ML-DFT-r2SCAN predicts that intermetallic WCoNi₂ (I4/mmm) has a bulk modulus of 264 GPa.